Estimated by a model fitted to DFT

Task: estimate the estimated r²SCAN+rVV10 result for Pm-3n Nb3Ge(110) on Pbcn Mo2C(010).
Answer: work of separation 5.4 J/m²

Q: What does estimated r²SCAN+rVV10 give for Pu2C3-type yttrium sesquicarbide (100) on cubic ZrRh3 (100)?
A: The work of separation is 3.4 J/m².